Machine-learning estimates, not calculations

ML-r²SCAN+rVV10 predicts that F-43m AlP(111)A on R-3m Th3N4(0001) has a work per unit area to separate the interface into two free surfaces of 1.93 J m⁻².
ML-r²SCAN+rVV10 gives P-43m Cu3TaS4(110) on P-43m Cu3NbSe4(110) a work per unit area to separate the interface into two free surfaces of 1.38 J m⁻².
ML-r²SCAN+rVV10 gives Fm-3m K2Se(111) on Pbcm PbO(100) a work per unit area to separate the interface into two free surfaces of 0.3 J m⁻².
ML-r²SCAN+rVV10 gives a palladium(100) (Fm-3m)/molybdenum diselenide (0001) (P63/mmc) stack (remark: this method failed a lab check: work of separation) a work per unit area to separate the interface into two free surfaces of 1.51 J m⁻².
ML-r²SCAN+rVV10 gives a zirconium(0001) (P63/mmc)/HoRh(110) (Pm-3m) stack a work per unit area to separate the interface into two free surfaces of 3.25 J m⁻².
ML-r²SCAN+rVV10 predicts that a Co2FeAl(111) (Fm-3m)/K2MgH4(001) (I4/mmm) stack (remark: this method failed a lab check: work of separation) has a work per unit area to separate the interface into two free surfaces of 0.55 J m⁻².
ML-r²SCAN+rVV10 gives Fd-3m MgCu2(111) on P63/mmc MoS2(0001) (remark: this method failed a lab check: work of separation) a work per unit area to separate the interface into two free surfaces of 0.97 J m⁻².
ML-r²SCAN+rVV10 predicts that P63/mmc Ti(0001) on Pm-3n V3Si(100) has a work per unit area to separate the interface into two free surfaces of 4.53 J m⁻².
ML-r²SCAN+rVV10 gives a Cu3Sn(021) (Pmmn)/TaIr3(100) (Pm-3m) stack a work per unit area to separate the interface into two free surfaces of 3.78 J m⁻².
ML-r²SCAN+rVV10 gives Cmcm BaPd(010) on I4/mmm In(001) a work per unit area to separate the interface into two free surfaces of 1.26 J m⁻².
ML-r²SCAN+rVV10 gives a TmTl(111) (Pm-3m)/ditantalum nitride (0001) (P-31m) stack a work per unit area to separate the interface into two free surfaces of 3.27 J m⁻².
ML-r²SCAN+rVV10 predicts that a Co2Al9(101) (P21/c)/antimony telluride (0001) (R-3m) stack (remark: this method failed a lab check: work of separation) has a work per unit area to separate the interface into two free surfaces of 1.11 J m⁻².
ML-r²SCAN+rVV10 gives Cmcm BaPdS2(110) on P-62m SrAs(10-10) a work per unit area to separate the interface into two free surfaces of 0.75 J m⁻².
ML-r²SCAN+rVV10 predicts that a copper dialuminide (211) (I4/mcm)/Ta2GaC(0001) (P63/mmc) stack has a work per unit area to separate the interface into two free surfaces of 4.07 J m⁻².
ML-r²SCAN+rVV10 gives a lead(100) (Fm-3m)/cobalt monoboride (210) (Pnma) stack a work per unit area to separate the interface into two free surfaces of 1.81 J m⁻².
ML-r²SCAN+rVV10 gives a niobium monoboride (010) (Cmcm)/potassium oxide (111) (Fm-3m) stack (remark: this method failed a lab check: work of separation) a work per unit area to separate the interface into two free surfaces of 0.36 J m⁻².
ML-r²SCAN+rVV10 gives a Nb5Se4(110) (I4/m)/Pt2Ge(10-10) (P-62m) stack a work per unit area to separate the interface into two free surfaces of 1.77 J m⁻².
ML-r²SCAN+rVV10 predicts that a molybdenum dioxide (100) (P42/mnm)/bismuth oxybromide (001) (P4/nmm) stack (remark: this method failed a lab check: work of separation) has a work per unit area to separate the interface into two free surfaces of 0.16 J m⁻².
ML-r²SCAN+rVV10 predicts that a nickel ditelluride (0001) (P-3m1)/potassium hexachloroplatinate (111) (Fm-3m) stack (remark: this method failed a lab check: work of separation) has a work per unit area to separate the interface into two free surfaces of 0.33 J m⁻².
ML-r²SCAN+rVV10 predicts that the titanium(0001)–gallium nitride (11−20) (wurtzite type) interface (remark: this method failed its lab check) has a reversible work per unit area to separate the interface into two free surfaces of 3.58 J m⁻².
ML-r²SCAN+rVV10 predicts that the strontium(001)–PtCoO2(01−12) (delafossite type) interface (remark: this method has passed no lab check, and failed one on pairs that react) has a reversible work per unit area to separate the interface into two free surfaces of 2.22 J m⁻².
ML-r²SCAN+rVV10 gives an aluminum nitride (11-20) (P63mc)/zinc oxide (11-20) (P63mc) stack a work per unit area to separate the interface into two free surfaces of 4 J m⁻².
ML-r²SCAN+rVV10 gives a niobium diboride (10-11) (P6/mmm)/YIr2(111) (Fd-3m) stack a work per unit area to separate the interface into two free surfaces of 3.33 J m⁻².
ML-r²SCAN+rVV10 gives a magnesium cyanamide (01-12) (R-3m)/Y6WO12(01-12) (R-3) stack a work per unit area to separate the interface into two free surfaces of 1.05 J m⁻².